monoclinic Ag3Au2Ni2 [#12] by ML-r2SCAN meta-GGA -> estimated Eg 0.00 eV
monoclinic Ni3Zn [#12] by ML-r2SCAN meta-GGA -> formation enthalpy -0.09 eV atom⁻¹
BaNbVMoF13 [C2] by ML-HSE06 hybrid DFT -> high-frequency dielectric constant ε∞ 2.31
monoclinic Lu2ScS5(100) [#12] by ML-r²SCAN+rVV10 -> ionization energy 6.17 eV
FeSi (100) [P213]/Ca4Al6O13 (100) [I-43m] interface by ML-r²SCAN+rVV10 (remark: this method failed a lab check) -> work of separation (WoS) 1.06 J/m^2
BeTe (100) [F-43m]/Cs2TeCl6 (110) [Fm-3m] interface by ML-r²SCAN+rVV10 (remark: this method failed a lab check) -> work of separation (WoS) 0.43 J/m^2
Be4HgTe5 [Pmn21] by ML-HSE06 hybrid DFT -> high-frequency dielectric constant ε∞ 7.50
rhombohedral SrLaSbTe [#160], C replacing Sb by ML-DD-RSH-CAM (remark: further charges may be stable) -> acceptor ionization energy (0/-1) 0.20 eV
(SnO2)0.807(In2O3)0.105(SiO2)0.088 glass by ML-r²SCAN+rVV10 (remark: a learned potential made the glass) -> dens. 6.32 g/cc
P42/n Nb3Si(110) on P42/mnm MgSb2O6(101), fit 2 by ML-r²SCAN+rVV10 with HSE06 band edges (remark: this method failed a lab check) -> Schottky barrier Φn -0.24 eV
NaVAsO5 [P21/m] by ML-r2SCAN meta-GGA (remark: without LO-TO splitting) -> maximum zone-center phonon frequency (no LO-TO splitting) 949 cm^-1
tetragonal HfAg9 [#123] by ML-r2SCAN meta-GGA -> estimated Eg 0.00 eV